strontium iridium cobalt oxide (Sr6IrCo2O12) in C2/m, #12 by ML-r²SCAN+U => elastic stiffness C66 60.0 GPa